Source of all values: a machine-learned model estimating the named method's output, not calculations or measurements. Some random noise has been added.

For the relaxed work of separation (impurity left on the energetically preferred surface) of Ce(001)/Ta2C(01-11) (anti-CdI2 structure) with Zr impurities at 4.8e14 cm⁻² between film and substrate (remark: not checked against measurements), ML-r2SCAN yields about 2.6 J/m2.
Method: ML-r2SCAN+rVV10; property: relaxed interfacial work of separation; structure: matlockite-type LaOBr(001) coated with W(110), with a sheet density of 1.0e15 P atoms per cm² at the boundary (remark: this method failed a lab check: a work of adhesion's change between two substrates); value: 0.2 J/m2.
Checked the ML-r2SCAN relaxed interfacial work of separation for Nb(110) on polar orthorhombic hafnia-type HfO2(210) with B at an areal density of 6.1 nm^-2 between them (remark: not checked against measurements) and got about 1.76 J/m².
Question: For Ca(001) on WC-ended ζ-Fe2N-type W2C(110) with 1.75 ML of N where the two meet (remark: this method has passed no lab check, and failed one on pairs that react), what is the work of adhesion (energy per area to part the interface into relaxed surfaces, leaving the impurity where the energy is lower) in ML-r2SCAN+rVV10? Answer: 2.7 J/m².
